# Approximate values from a learned model

crystal	functional	remark	result
In0.4375Ga0.5625As/In0.625Al0.375As0.5625Sb0.4375 on GaSb(110)	ML-HSE06 + SOC	this method failed a lab check	conduction band lineup (In₀.₆₂₅Al₀.₃₇₅As₀.₅₆₂₅Sb₀.₄₃₇₅ measured from In₀.₄₃₇₅Ga₀.₅₆₂₅As) 0.81 eV
Pmmn CrSBr(001) on R-3m KLaO2(10-14)	ML-r²SCAN+rVV10 with HSE06 band edges	-	valence band lineup (CrSBr measured from KLaO₂) -0.78 eV